Properties predicted by machine learning:

Formula, Space group, Method, Onset of direct absorption at 10 per μm [eV]
BrGaGe6H15N3O3, "P31c, trigonal", ML-r²SCAN+rVV10 shifted to the HSE06 gap, 5.07
CdTa2O6, P1, ML-r²SCAN shifted to the HSE06 gap, 5.09
NaHSO4, C2, ML-r²SCAN shifted to the HSE06 gap, 9.61
CaO15Sb4Ti4, "Cmc2_1, orthorhombic", ML-r²SCAN shifted to the HSE06 gap, 4.28
GeMgRb2, "Cmcm, orthorhombic", ML-r²SCAN shifted to the HSE06 gap, 1.44
GeIn2S4, "Pnma, orthorhombic", ML-r²SCAN shifted to the HSE06 gap, 2.50
Ca3Hf3N19P6Ti3, "P2_1/m, monoclinic", ML-r²SCAN shifted to the HSE06 gap, 2.58
C12H12ClTiN4O4S4, P-1, ML-r²SCAN+rVV10 shifted to the HSE06 gap, 2.89
CsLiS2Se, "C2/m, monoclinic", ML-r²SCAN+rVV10 shifted to the HSE06 gap, 3.01
Na2PbSe4U, "P2/m, monoclinic", ML-r²SCAN+rVV10 shifted to the HSE06 gap, 2.99
CsCN, R3m, ML-r²SCAN shifted to the HSE06 gap, 7.25
RbO2, C2/c, ML-r²SCAN shifted to the HSE06 gap, 3.17
OSc2Se2, "C2/m, monoclinic", ML-r²SCAN shifted to the HSE06 gap, 2.93
O4ScSrY, "Pbca, orthorhombic", ML-r²SCAN shifted to the HSE06 gap + spin-orbit coupling, 6.08
Li3Ga7N8, Pmc21, ML-r²SCAN shifted to the HSE06 gap, 4.29
AgMgGaSe3, Cm, ML-r²SCAN+rVV10 shifted to the HSE06 gap, 3.14
Cl7Cs3Mg2, "P1, triclinic", ML-r²SCAN shifted to the HSE06 gap, 7.38
C12H14Br2N2O4Zn, "P-1, triclinic", ML-r²SCAN+rVV10 shifted to the HSE06 gap, 4.19
Sc4H3C2NO4, C2/c, ML-r²SCAN shifted to the HSE06 gap, 3.98
Br6NaPuTl, "P-31c, trigonal", ML-r²SCAN+U+rVV10 shifted to the HSE06 gap, 2.12
As2Mg3O8, "I-4, tetragonal", ML-r²SCAN shifted to the HSE06 gap, 6.57
Cs2PaOCl5, I4mm, ML-r²SCAN shifted to the HSE06 gap + spin-orbit coupling, 5.64
CaF12Sn3, "P1, triclinic", ML-r²SCAN shifted to the HSE06 gap, 5.40
F23PdRe3Tl6, "R3, rhombohedral", ML-r²SCAN shifted to the HSE06 gap, 4.40